Learned estimates of DFT results for known or invented materials (not calculations):

Nd2B6O10(OH)4·H2O (space group C2/c, #15) by ML-r2SCAN+rVV10 (remark: 4f levels left out) → estimated band gap 6.3 eV
AuSn4 (001) (Ccce)/SnSe2 (0001) (P-3m1) Schottky contact by ML-r2SCAN+rVV10 with HSE06 band edges (remark: this method failed a lab check) → electron barrier 0.1 eV
Zr5Hg3Mo3Ru9 (space group Cm, #8) by ML-r2SCAN meta-GGA → plasma frequency 2.6 eV
1L-WSSe (S side down) supported on Zr (10-10) by ML-r2SCAN+rVV10 with HSE06 band edges (remark: this method failed a lab check) → electron barrier 0.8 eV
Sn2O(CN2) (space group Pccn), Na on Sn's site by ML-r2SCAN with HSE06 band edges (remark: further charges may be stable) → transition level above valence band (0/-1) 0.1 eV
Ba0.5Pb0.5Hf0.5Ti0.5O3/Ba0.5Sr0.5Zr0.75Sn0.25O3 interface, coherently strained to (001)-oriented SrSnO3 by an ML model of a dielectric-dependent hybrid+SOC (remark: this method failed a lab check) → hole barrier from the first layer into the second 1.1 eV
VTa–a-Al2O3 interface by ML-r2SCAN meta-GGA (remark: a learned potential made the glass; this method failed a lab check) → effective work function 3.8 eV
melt-quenched amorphous La-Al-B-O (cation ratio La:Al:B = 49:26:25) by ML-r2SCAN+rVV10 (remark: a learned potential made the glass) → density 4.9 g/cm³